Task: estimate the ML-r2SCAN+rVV10 shifted to the HSE06 gap result for Cs3RbNa4Ge4Se4S8 (space group C2/m).
Answer: Abbe's number 15.1

Q: What does ML-r2SCAN shifted to the HSE06 gap with spin–orbit coupling give for PaRb2F7 (space group C2/c)?
A: The Abbe's number is 55.2.

Task: estimate the ML-r2SCAN shifted to the HSE06 gap result for BaZnSe2O6 (space group C2/c).
Answer: Abbe's number 37.9

Q: What does ML-r2SCAN+U+rVV10 shifted to the HSE06 gap give for TiFeB2O6 (space group P-1)?
A: The Abbe's number is 13.6.

Task: estimate the ML-r2SCAN+rVV10 shifted to the HSE06 gap result for Cs2SO3 (space group P-3m1).
Answer: Abbe's number 48.5

Q: What does ML-r2SCAN+U shifted to the HSE06 gap give for YOH (space group P4/nmm)?
A: The Abbe's number is 27.2.

Task: estimate the ML-r2SCAN shifted to the HSE06 gap result for Hf2HoK3O7 (space group R32).
Answer: Abbe's number 44.8

Q: What does ML-r2SCAN shifted to the HSE06 gap give for Hg2AgH3Se2F4 (space group P2_12_12_1)?
A: The Abbe's number is 13.8.